Zr2Ni12P7 (space group P-6); ML-r2SCAN meta-GGA; hydrostatic bulk modulus 206 GPa
MgTiPt6 (space group P4/mmm); ML-r2SCAN meta-GGA; hydrostatic bulk modulus 232 GPa
Sr2TlTe2F14 (space group P1); ML-r2SCAN meta-GGA; hydrostatic bulk modulus 30 GPa
Ca3LaGaCu8Sn4Ir3 (space group P4/nmm); ML-r2SCAN meta-GGA; hydrostatic bulk modulus 94 GPa
La6Sn2CaTe3 (space group C2/m); ML-r2SCAN+rVV10; hydrostatic bulk modulus 49 GPa
Ir3InB (space group Pm-3m); ML-r2SCAN meta-GGA; hydrostatic bulk modulus 262 GPa
La2CuZn (space group P4/mmm); ML-r2SCAN meta-GGA; hydrostatic bulk modulus 52 GPa
K3Pb5ThF17 (space group Pm); ML-r2SCAN meta-GGA; hydrostatic bulk modulus 45 GPa